A fitted model's guesses for known or invented materials (not calculations)

U2Li2Sb2S9O3 (space group P-1, #2) / ML-DFT (r2SCAN) / distance to the next valence band of its spin 0.033 eV